compound	symmetry	functional	remark	top optical phonon [cm⁻¹]
SrTh4(AsO4)6	P21/c, no. 14	ML-r²SCAN	without LO-TO splitting	936
B3Sn	Pm-3n, no. 223	ML-r²SCAN	without LO-TO splitting	930
Na3SbTe3	P213	ML-r²SCAN	without LO-TO splitting	185
Cu2HgPbSe4	P1	ML-r2SCANh	without LO-TO splitting	205